Estimated by a model fitted to DFT

surrogate HSE06 gives As on Hf's site next to Cu on Hf's site in monoclinic HfO2 in P21/c (remark: shallow levels aren't counted) an E<sub>CBM</sub> - E(4-/6-) of 0.3 eV. estimated HSE06 predicts that the vacancy-Y pair (VN–YB) in cubic BN has an E<sub>bind</sub> (positive = bound) for Y<sub>B</sub><sup>0</sup> + V<sub>N</sub><sup>-</sup> -> (Y<sub>B</sub>–V<sub>N</sub>)<sup>-</sup> of 4.3 eV. estimated HSE06 predicts that the Li-Si pair (Li<sub>i</sub>–Si<sub>Ga</sub>) in gallium nitride (GaN) has an E<sub>bind</sub> (positive = bound) for Si<sub>Ga</sub><sup>+</sup> + Li<sub>i</sub><sup>+</sup> -> (Si<sub>Ga</sub>–Li<sub>i</sub>)<sup>2+</sup> of -0.5 eV. ML-estimated HSE06 gives the Mg-Ge pair (MgZn–GeZn) in zinc selenide (ZnSe) an E<sub>bind</sub> (positive = bound) for E<sub>F</sub> at the VBM of 0.1 eV. surrogate HSE06 predicts that the Si-Se pair (SiAl–SeN) in aluminum nitride (AlN) (remark: shallow levels aren't counted) has an E(+/0) - E<sub>VBM</sub> of 4.33 eV. surrogate HSE06 gives the Fe-Y pair (Fe<sub>i</sub>–Y<sub>Ti</sub>) in anatase (TiO<sub>2</sub>) an E<sub>bind</sub> (positive = bound) for Y<sub>Ti</sub><sup>-</sup> + Fe<sub>i</sub><sup>+</sup> -> (Y<sub>Ti</sub>–Fe<sub>i</sub>)<sup>0</sup> of 0.14 eV. ML-predicted HSE06 predicts that C on O's site next to interstitial N in alpha-quartz GeO2 in P3121 has an E<sub>bind</sub> (positive = bound) for Fermi level at the host's own trapped hole's level of 0.23 eV. estimated HSE06 predicts that the Fe-Sn pair (Fe<sub>i</sub>–Sn<sub>Si</sub>) in Si (remark: shallow levels aren't counted) has an E<sub>CBM</sub> - E(+/0) of 0.35 eV.